Rough figures, taken from calculations and perturbed at random.

Our approximate HSE06 hybrid DFT estimate of the acceptor level (0/-) below E<sub>c</sub> for a Hf<sub>Al</sub> center in wurtzite aluminum nitride (No. 186) is 0.1 eV.
Entry for a V<sub>O</sub>-La<sub>Zr</sub> pair in zircon-type ZrSiO<sub>4</sub>: approximate HSE06 hybrid DFT double acceptor level (-/2-) below E<sub>c</sub> = 0.6 eV.
The approximate HSE06 hybrid DFT data give the acceptor level (0/-) below E<sub>c</sub> for a La<sub>Al</sub>-C<sub>Al</sub> pair in corundum (alumina) as 3.08 eV.
With the approximate HSE06 hybrid DFT functional, the acceptor level (0/-) below E<sub>c</sub> for a Si<sub>As</sub>-In<sub>Ga</sub> pair in zinc blende gallium arsenide (No. 216) (remark: In_Ga–Si_As(0) may not be converged) works out to about 1.27 eV.
